Fe0.8Mn0.2 is associated with an ML-estimated linear thermal expansion coefficient of 10 10⁻⁶/K.
Properties of O12 P3 Rb3 Tl2
ML-estimated linear thermal expansion coefficient: 22.1 ×10⁻⁶ K⁻¹